# Output of a DFT surrogate for real and hypothetical materials (not first-principles results)

When a (11-20)-oriented surface of rhombohedral GdAuAl$_{4}$Ge$_{2}$ in R-3m, No. 166 is calculated with ML-r2SCAN meta-GGA, the vacuum work function is 4.3 eV. We ran ML-r2SCAN meta-GGA on a (111)-oriented surface of tetragonal Ti$_{2}$Mn$_{2}$In$_{10}$W$_{3}$ in P4$_{2}$/mcm, No. 132 and found that its vacuum work function is 4.2 eV. We ran ML-r2SCAN+rVV10 on a (102)-oriented surface of triclinic TiV$_{2}$Te$_{6}$ in P-1, No. 2 and found that its vacuum work function is 5.2 eV. When the (114) surface of AcNiBi2 in I4/mmm is calculated with ML-r2SCAN+rVV10, the vacuum work function is 3.7 eV. We ran ML-r2SCAN meta-GGA on a (100)-oriented surface of orthorhombic ordered Sn$_{1.5}$Ge$_{1.5}$P in Pmmn, No. 59 and found that its vacuum work function is 4.6 eV. We ran ML-r2SCAN meta-GGA on a (122)-oriented surface of orthorhombic TaRuRhPt in Pmmm, No. 47 and found that its vacuum work function is 4.8 eV. We ran ML-r2SCAN meta-GGA on a (211)-oriented surface of cubic Pd$_{3}$Sc$_{7}$ in Im-3m, No. 229 and found that its vacuum work function is 3.3 eV. We ran ML-r2SCAN meta-GGA on the (001) surface of BaNi2Si in Pmmn and found that its vacuum work function is 1.7 eV.